{"formula": "ZrO2 (111) (Fm-3m) with a Ca4As2O (103) (I4/mmm) overlayer", "xc": "ML-r2SCAN+rVV10 with HSE06 band edges", "band offset VBM(Ca4As2O) − VBM(ZrO2) [eV]": 4.37}
{"formula": "Ba3ScBi3", "sg": "Cmce", "case": "Ag on Sc's site", "xc": "an ML model of the study of a defect (r2SCAN+rVV10, against HSE06's band edges, with one trapped carrier's self-interaction removed)", "remark": "further charges may be stable", "defect formation energy (DFE) with EF at the center of the band gap, under defect-favoring growth conditions [eV]": 0.94}
{"formula": "Sc4Rh4Si7", "sg": "I4/mmm", "xc": "ML-r2SCAN meta-GGA", "bulk modulus [GPa]": 154}
{"formula": "BaO3W", "sg": "P2/m, No. 10", "xc": "ML-r2SCAN+rVV10", "ΔHf [eV/atom]": -2.64}